# Learned estimates of DFT results (not simulated directly)

* amorphous Hf28W35N37 at 2.708 g/cm³: ML-r2SCAN+rVV10 (remark: a learned potential made the glass) energy of formation from the elements -0.6 eV/atom
* amorphous As52Ge19Se26S3: ML-r2SCAN+rVV10 (remark: a learned potential made the glass) energy of formation from the elements 0.0 eV/atom
* GeO₂-ZrO₂-Al₂O₃ glass (molar ratio 83.5:13.4:3.1): ML-r2SCAN+rVV10 (remark: a learned potential made the glass) energy of formation from the elements -2.0 eV/atom
* Te₄₃As₃₃Ge₂₄ glass: ML-r2SCAN+rVV10 (remark: a learned potential made the glass) energy of formation from the elements 0.1 eV/atom